Rough figures, taken from calculations and perturbed at random.

For a system consisting of a vertical MoSi2N4/germanium diiodide heterostructure of monolayers (remark: this method failed a lab check: barrier for holes), the approximate r2SCAN+rVV10 with HSE06 band edges valence band offset ΔEv (positive if lower in MoSi2N4) is 0.0 eV.
Using approximate DFT-HSE06, we find that the Eb (isolated defects minus complex) for neutral pair from neutral constituents for an Al substitutional on Zn paired with H at an interstitial site in ZnGaInO4 (P2/m, ordered alloy phase) is about -0.12 eV.
In the case of In0.625Ga0.375Sb/In0.5625Al0.4375Sb on In0.5625Al0.4375Sb(001), the valence band offset ΔEv (positive if lower in In0.5625Al0.4375Sb) from approximate HSE06 + spin-orbit coupling is 0.3 eV.
Approximate DFT-HSE06 | an O substitutional on N paired with a Si substitutional on Al in wurtzite AlN (P63mc) (remark: at or just beyond a band edge in HSE06) | transition level ε(2−/1−) measured down from the CBM | about 0.68 eV
Approximate DFT-r2SCAN predicts the E(solute at interface) − E(solute in bulk Si0.5Ge0.5) for substitutional Be on Ge or Si sites at the Si0.5Ge0.5/Ge(001) interface (impurity sheet density 1.55×10¹⁴ cm⁻²) (remark: the alloy is an ordered stand-in) to be -0.55 eV.
The table lists the approximate DFT-HSE06 Eb (isolated defects minus complex) for neutral pair from neutral constituents for F on O's site next to interstitial O in HfO2 (Pca21) (remark: the host may rearrange around F_O–O_i(0)) as about 3.33 eV.
Within approximate DFT-r2SCAN, the band offset shift (Al0.25Ga0.75N − GaN) for antimony occupying the nitrogen site at the boundary between the Al0.25Ga0.75N layer and the underlying GaN(0001) (impurity sheet density 0.71×10¹⁴ cm⁻²) comes to about -0.1 eV.
System: a Nb substitutional on W paired with a missing S atom in 2H-WS2; functional: approximate DFT-r2SCAN; lowest calculated energy vs. the NN pair (charge -1, separation 4.6 Å): about 0.11 eV.
For the metastable transition level ε(0/1+) measured from the VBM of a N substitutional on O paired with a missing O atom in rutile GeO2, approximate DFT-r2SCAN yields about 2.04 eV.
If you need the E(solute at interface) − E(solute in bulk GaN) for interfacial B occupying Ga or In lattice sites in the In0.25Ga0.75N/GaN(0001) heterostructure (impurity sheet density 2.85×10¹⁴ cm⁻²), approximate DFT-HSE06 gives about -0.65 eV.
Approximate DFT-r2SCAN lowest calculated energy vs. the NN pair (charge +1, separation 3.23 Å) for a Cl substitutional on O paired with a Mg substitutional on Zn in B4 ZnO: -0.1 eV.
If you need the valence band offset ΔEv (positive if lower in In0.5Ga0.5As) for the In0.5Al0.5As/In0.5Ga0.5As(001) interface, approximate DFT-HSE06 gives about -0.07 eV.
Checked the approximate DFT-r2SCAN E(solute at interface) − E(solute in bulk GaN) for arsenic occupying the nitrogen site at the boundary between the In0.25Ga0.75N layer and the underlying GaN(0001) (impurity sheet density 2.85×10¹⁴ cm⁻²) and got -0.48 eV.
This section concerns an In substitutional on Ga paired with a Ti substitutional on Ga in β-Ga2O3 (C2/m), whose Eb (isolated defects minus complex) for neutral pair from neutral constituents in approximate DFT-HSE06 is 0.02 eV.
When a Σ = 5 (210) coincidence-site-lattice boundary in Cu with S occupying interstitial void 1 in a 2-fold cell is treated with approximate r2SCAN (Ansatz, on a learned potential's structure, mesh ang: 32), the segregation energy per defect is about -0.9 eV.
